Compound & Theory & Remark & Effective work function [eV] \\
\hline
largely disordered Sc3W deposited on HfSiO4 & ML-r2SCAN & a learned potential made the glass; this method failed a lab check & 3.68 \\